Q: What does ML-r²SCAN+rVV10 give for CsLiZrF6 (space group P-31c)?
A: The ΔE_f is -3.69 eV per atom.

Task: estimate the ML-DFT (r2SCAN) result for a (01-12)-oriented YbSc3Pt2C3 surface (space group R-3m).
Answer: E_ads(F) from r2SCAN -2.40 eV

Q: What does ML-r²SCAN+rVV10 give for the TiSe2(0001)/Gd3NbO7(010) interface (remark: this method failed a lab check)?
A: The ideal work of separation (W_sep) is 0.49 J/m2.

Task: estimate the ML-r²SCAN+rVV10 with HSE06 band edges result for the BaSiO3(001)/LaRhO3(001) interface.
Answer: band offset VBM(film) − VBM(substrate) -2.20 eV

Q: What does ML-r²SCAN with HSE06 band edges give for strontium-site cerium (Ce(Sr)) in Sr3Al3TaSi2O14 (space group P321) (remark: further charges may be stable)?
A: The E(1+/0) - E_VBM is 5.19 eV.

Task: estimate the ML-DFT (r2SCAN) result for ScCuSn2 (space group P4/nmm).
Answer: K_0 80 GPa

Task: estimate the ML-r²SCAN on a learned potential's paths result for migration of the silver vacancy in Sr2Ag2NiO2Se2 (space group Cmc2_1) (ion charge: 1, path: the easiest).
Answer: activation energy for migration 0.13 eV

Task: estimate the ML-DFT (r2SCAN) result for Na3HfSe4(SeH)2 (space group Fdd2).
Answer: electron effective mass m* 1.49 m₀

Task: estimate the ML-RPBE result for the (100) surface of LaAsNi (space group P213).
Answer: CH3 adsorption energy (RPBE) 0.57 eV

Task: estimate the ML-DFT (r2SCAN) result for V3Sb on c-BN(001).
Answer: interface energy per unit area 3.66 J/m2

Task: estimate the ML-HSE06 + spin-orbit coupling result for a Ga0.6875In0.3125P/In0.875Al0.125As heterostructure, strained to GaAs (001) (remark: this method failed a lab check).
Answer: band offset VBM(first layer) − VBM(second layer) -0.63 eV

Task: estimate the ML-r²SCAN+rVV10 result for La2Ba5Mn12 (space group R-3m).
Answer: ΔE_f 0.14 eV per atom

Task: estimate the ML-r²SCAN+rVV10 with HSE06 band edges result for an Au(001)/ThO2(111) (fluorite type) stack.
Answer: n-type Schottky barrier 3.19 eV

Q: What does ML-DFT-PBEsol give for LaScPd2SnSe (space group P-4m2)?
A: The elastic shear modulus is 34.0 GPa.

Q: What does ML-DFT (r2SCAN) give for a-Ge0.7Ti0.3O1.5N0.33 (remark: a learned potential made the glass)?
A: The estimated electronic band gap taking tail states into account is 2.48 eV.

Task: estimate the ML-r²SCAN with HSE06 band edges result for an antimony monovacancy (V(Sb)) in K4CdGa12Sb6P4 (space group I-43m) (growth conditions giving the lowest defect formation energy) (remark: further charges may be stable).
Answer: ΔH_f (E_F = E_VBM + E_g/2) 2.13 eV

Task: estimate the ML-DFT (r2SCAN) result for AlPd5Li2 (space group I4/mmm).
Answer: estimated electronic band gap 0.00 eV

Task: estimate the ML model of a learned potential result for a-Al2O3–Sc2O3–SiO2 (52.2 mol% Al2O3, 24.8 mol% Sc2O3, 23 mol% SiO2).
Answer: mass density 3.09 g cm⁻³

Task: estimate the ML-r²SCAN+rVV10 result for Sn3Se4 (space group C2/m).
Answer: estimated electronic band gap 0.00 eV

Q: What does ML-r²SCAN with HSE06's shift give for a-Al2O3–HfO2–La2O3–SrO (47.2 mol% Al2O3, 33.6 mol% HfO2, 12.8 mol% La2O3, 6.4 mol% SrO) (remark: a learned potential made the glass; this method failed a lab check)?
A: The estimated optical gap E_opt from Tauc extrapolation is 5.95 eV.

Task: estimate the ML-DFT (r2SCAN) result for Ga2Co12P7 (space group P-6).
Answer: elastic shear modulus 101 GPa

Q: What does ML-r²SCAN+rVV10 with HSE06 band edges give for 1L ZrS2 supported on IrTe2 (remark: this method failed a lab check)?
A: The n-type Schottky barrier is 0.30 eV.

Q: What does ML-DFT (r2SCAN) give for Pt9InAl2 (space group P4/mmm)?
A: The plasma energy ħω_p is 4.31 eV.

Task: estimate the ML-r²SCAN+rVV10 with HSE06 band edges result for Fm-3m Al(110) on R-3m AgScO2(01-12) (remark: this method failed a lab check).
Answer: n-type Schottky barrier 0.86 eV

Task: estimate the ML-G0W0 with spin-orbit coupling result for La3SbO6 (space group P-3).
Answer: estimated electronic band gap 3.96 eV

Q: What does ML-DFT (r2SCAN) give for Nb2Rh3Pt (space group Cmmm)?
A: The K_0 is 262 GPa.

Q: What does ML-DFT (r2SCAN) give for amorphous Si61Cu39 oxynitride with 9% N (remark: a learned potential made the glass)?
A: The ε(0) is 6.37.

Task: estimate the ML-hybrid DFT (HSE06) result for a (100)-oriented Rb2Pt(CN)4 surface (space group Imma) (from the bulk band edges).
Answer: ionization potential (IP) 6.38 eV

Task: estimate the ML-r²SCAN+rVV10 with HSE06 band edges result for selenium-site nitrogen (N(Se)) in AuMg2InSe4 (space group I-42m) (remark: further charges may be stable).
Answer: E(0/1-) - E_VBM 0.36 eV

Q: What does ML-r²SCAN+rVV10 give for K5Li5HgMn4Se10 (space group Cm)?
A: The ΔE_f is -1.21 eV per atom.

Task: estimate the ML-DFT (r2SCAN) result for a-ZrO2 with a Nb3Sr metal gate (remark: a learned potential made the glass; this method failed a lab check).
Answer: effective work function (EWF) 3.53 eV

Q: What does ML-r²SCAN with HSE06 band edges give for a manganese monovacancy (V(Mn)) in Li6Mn9O20 (space group P-1) (growth conditions giving the lowest defect formation energy) (remark: further charges may be stable)?
A: The ΔH_f (E_F = E_VBM + E_g/2) is 3.98 eV.